Rough figures, taken from calculations and perturbed at random

When substitutional La on the Zr site directly beside a vacant O site in Hf0.5Zr0.5O2 in hafnia's polar orthorhombic form, with Hf and Zr in alternate (001) planes is calculated with approximate HSE06, the fixed-charge binding energy for La_Zr(0) + v_O(+2) → La_Zr–v_O(+2) is 0.94 eV. We ran approximate HSE06 on the La-on-Zr substitution with the P_Si substitutional defect as its nearest neighbour in zircon, ZrSiO4 and found that its binding energy for La_Zr(0) + P_Si(+1) → La_Zr–P_Si(+1) is 0.53 eV. When a complex of S substituting for As and the V_Ga defect at nearest-neighbour separation in CuAu-I ordered InGaAs2 (P-4m2) (an ordered alloy) is calculated with approximate HSE06 (remark: S_As–v_Ga(0) may not be converged; v_Ga can rearrange into a lower defect), the binding energy for all-neutral constituents is 1.56 eV. We ran approximate HSE06 on the nearest-neighbour configuration of substitutional O on the P site and a single N atom replacing P in cubic InP (F-43m) and found that its binding energy of the 0 complex is 0.09 eV.